# A fitted model's guesses for known or invented materials (not first-principles results)

- Mg2CdSeS2 (space group Cmc21), interstitial H: an ML model of the study of a defect (r²SCAN+rVV10, against HSE06's band edges) (remark: further charges may be stable) defect formation energy at mid-gap under the most favorable growth conditions 1.6 eV
- rhombohedral ordered CdSe0.2S0.8 (space group R3m), substitutional Fe on the Cd site, at the allowed chemical potentials that minimize its formation energy: ML-r²SCAN+rVV10 with HSE06 band edges (remark: further charges may be stable) defect formation enthalpy with the Fermi energy at midgap 0.2 eV
- rhombohedral NdOPZn (space group R-3m), vacancy on the Zn sublattice, at the allowed chemical potentials that minimize its formation energy: ML-r²SCAN with HSE06 band edges (remark: further charges may be stable) defect formation enthalpy with the Fermi energy at midgap 0.3 eV
- orthorhombic BaOSeZn (space group Cmcm), vacancy on the O sublattice: an ML model of the study of a defect (r²SCAN+rVV10, against HSE06's band edges) (remark: further charges may be stable) defect formation energy at mid-gap under the most favorable growth conditions 1.3 eV
- tetragonal CuGaMg2S4 (space group I-42m), substitutional vanadium on the Mg site, at the allowed chemical potentials that minimize its formation energy: ML-r²SCAN with HSE06 band edges (remark: further charges may be stable) defect formation enthalpy with the Fermi energy at midgap 1.1 eV
- orthorhombic BeO3Zn2 (space group Imm2), substitutional N on the O site, at the allowed chemical potentials that minimize its formation energy: ML-r²SCAN with HSE06 band edges (remark: further charges may be stable) defect formation enthalpy with the Fermi energy at midgap 2.4 eV
- hexagonal B2BaO4 (space group P63), Ba interstitial, at the allowed chemical potentials that minimize its formation energy: ML-r²SCAN with HSE06 band edges (remark: further charges may be stable) defect formation enthalpy with the Fermi energy at midgap 3.7 eV
- triclinic Ag2AsCuO4 (space group P1), substitutional Ti on the Cu site, at the allowed chemical potentials that minimize its formation energy: ML-r²SCAN with HSE06 band edges (remark: further charges may be stable) defect formation enthalpy with the Fermi energy at midgap 2.7 eV
- rhombohedral CuLi2S3Zn3 (space group R3), S interstitial, at the allowed chemical potentials that minimize its formation energy: ML-r²SCAN with HSE06 band edges (remark: further charges may be stable) defect formation enthalpy with the Fermi energy at midgap 2.3 eV
- Bi3PTe6 (space group R3m), Bi vacancy, in the growth that favours it most: ML-r²SCAN+rVV10 with HSE06 band edges (remark: further charges may be stable) defect formation enthalpy with the Fermi energy at midgap 0.4 eV
- triclinic C4H6CoN14 (space group P-1), vacancy on the C sublattice, at the allowed chemical potentials that minimize its formation energy: ML-r²SCAN with HSE06 band edges (remark: further charges may be stable) defect formation enthalpy with the Fermi energy at midgap 1.3 eV
- Ga2GeO5 (space group Cmcm), interstitial H, in the growth that favours it most: ML-r²SCAN with HSE06 band edges (remark: further charges may be stable) defect formation enthalpy with the Fermi energy at midgap 0.0 eV